Machine-learning estimates, not calculations

Formula & Symmetry & System & Theory & Association energy for H_i(+1) + Na_i(+1) → H_i–Na_i(+2) [eV] \\
\hline
alpha-quartz SiO2 & P3221 & 1NN complex of an interstitial H atom with the Na interstitial & ML-HSE06 & -1.13 \\